Estimated by a model fitted to DFT

When Pm-3m YPd3(100) on I-42d AgInTe2(001) is calculated with ML-r2SCAN+rVV10 (remark: this method failed a lab check: work of separation), the ideal work of separation (W_sep) is 2.19 J/m².
When the orthorhombic SrRuO₃ (010)/cubic LuS (100) interface is calculated with ML-r2SCAN+rVV10, the ideal work of separation (W_sep) is 4.34 J/m².
We ran ML-r2SCAN+rVV10 on the orthorhombic Ag₃Sn (100)/rhombohedral RbSmO₂ (0001) interface (remark: this method failed a lab check: work of separation) and found that its ideal work of separation (W_sep) is 0.37 J/m².
We ran ML-r2SCAN+rVV10 on the cubic YMg (100)/cubic Cs (100) interface and found that its ideal work of separation (W_sep) is 0.53 J/m².
When the cubic CoGa (110)/tetragonal Mg₂NF (101) interface is calculated with ML-r2SCAN+rVV10 (remark: this method failed a lab check: work of separation), the ideal work of separation (W_sep) is 0.92 J/m².
We ran ML-r2SCAN+rVV10 on the tetragonal W₅Si₃ (101)/orthorhombic Al₂TiO₅ (010) interface (remark: this method failed a lab check: work of separation) and found that its ideal work of separation (W_sep) is 1.45 J/m².
When the tetragonal TaMoN (001)/tetragonal BaHI (001) interface is calculated with ML-r2SCAN+rVV10 (remark: this method failed a lab check: work of separation), the ideal work of separation (W_sep) is 0.38 J/m².
When the monoclinic InTaO₄ (110)/cubic K₂Te (111) interface is calculated with ML-r2SCAN+rVV10, the ideal work of separation (W_sep) is 0.7 J/m².
When TiN(001) on Ta2Si(101) (CuAl2 structure) is calculated with ML-r2SCAN+rVV10 (remark: this method has passed no lab check, and failed one on pairs that react), the separation work is 3.01 J/m².
When the cubic V₃Si (100)/tetragonal Mo₅Si₃ (110) interface is calculated with ML-r2SCAN+rVV10, the ideal work of separation (W_sep) is 4.39 J/m².
We ran ML-r2SCAN+rVV10 on the hexagonal Ti₂GaN (0001)/orthorhombic Cu₃Al (001) interface and found that its ideal work of separation (W_sep) is 4.12 J/m².
When the cubic LuMg (100)/rhombohedral B (10-11) interface is calculated with ML-r2SCAN+rVV10 (remark: this method failed a lab check: work of separation), the ideal work of separation (W_sep) is 4.22 J/m².
We ran ML-r2SCAN+rVV10 on the cubic Th (100)/orthorhombic CaSnO₃ (010) interface (remark: this method failed a lab check: work of separation) and found that its ideal work of separation (W_sep) is 4.66 J/m².
We ran ML-r2SCAN+rVV10 on the orthorhombic NiB (110)/rhombohedral Y₆WO₁₂ (10-11) interface (remark: this method failed a lab check: work of separation) and found that its ideal work of separation (W_sep) is 1.47 J/m².
When Fm-3m Co2MnSn(111) on Fm-3m Al(111) is calculated with ML-r2SCAN+rVV10, the ideal work of separation (W_sep) is 3.95 J/m².
We ran ML-r2SCAN+rVV10 on the cubic CoSi₂ (110)/orthorhombic Ti₃B₄ (001) interface and found that its ideal work of separation (W_sep) is 3.69 J/m².
When the cubic Co₂FeAl (110)/tetragonal ZnIn₂Se₄ (100) interface is calculated with ML-r2SCAN+rVV10 (remark: this method failed a lab check: work of separation), the ideal work of separation (W_sep) is 1.48 J/m².
When Cmcm Hf3AlN(021) on P2/c InNbO4(010) is calculated with ML-r2SCAN+rVV10 (remark: this method failed a lab check: work of separation), the ideal work of separation (W_sep) is 2.87 J/m².
We ran ML-r2SCAN+rVV10 on Pnma SrZnO2(001) on P21/c Ag2SiS3(10-1) and found that its ideal work of separation (W_sep) is 0.96 J/m².
When the cubic ErMg (100)/cubic FeCo (110) interface is calculated with ML-r2SCAN+rVV10, the ideal work of separation (W_sep) is 3.18 J/m².
When the hexagonal Hf₂S (0001)/tetragonal Zr₂Ni (110) interface is calculated with ML-r2SCAN+rVV10, the ideal work of separation (W_sep) is 3.61 J/m².
When the cubic SrN₂O₆ (110)/cubic ErNiSb (110) interface is calculated with ML-r2SCAN+rVV10, the ideal work of separation (W_sep) is 1.06 J/m².
We ran ML-r2SCAN+rVV10 on Cmcm CaAg(010) on P21/c ZrO2(110) (remark: this method failed a lab check: work of separation) and found that its ideal work of separation (W_sep) is 1.14 J/m².
We ran ML-r2SCAN+rVV10 on the cubic Ca (111)/cubic V₃Sb (110) interface and found that its ideal work of separation (W_sep) is 2.25 J/m².
When the tetragonal TiAl₃ (101)/hexagonal Nb₃Se₄ (10-10) interface is calculated with ML-r2SCAN+rVV10, the ideal work of separation (W_sep) is 1.86 J/m².
When a Cu (111)/Y₂SiO₅ (001) stack is calculated with ML-r2SCAN+rVV10 (remark: this method failed a lab check: a work of adhesion's change between two substrates), the separation work is 0.9 J/m².
When the cubic FeRh (100)/cubic NbN (100) interface is calculated with ML-r2SCAN+rVV10, the ideal work of separation (W_sep) is 3.65 J/m².
We ran ML-r2SCAN+rVV10 on the cubic ZrMo₂ (100)/tetragonal MoSi₂ (110) interface and found that its ideal work of separation (W_sep) is 4.03 J/m².
When Fm-3m CaSe(100) on F-43m InSb(100) is calculated with ML-r2SCAN+rVV10, the ideal work of separation (W_sep) is 0.39 J/m².
When the tetragonal YB₄ (100)/tetragonal Y₂BiO₂ (101) interface is calculated with ML-r2SCAN+rVV10, the ideal work of separation (W_sep) is 2.5 J/m².
We ran ML-r2SCAN+rVV10 on the trigonal AlPO₄ (0001)/GaSe (0001) [P-6m2] interface and found that its ideal work of separation (W_sep) is 0.29 J/m².
When Fm-3m Cu(111) on Pnma PtGe(011) is calculated with ML-r2SCAN+rVV10, the ideal work of separation (W_sep) is 2.37 J/m².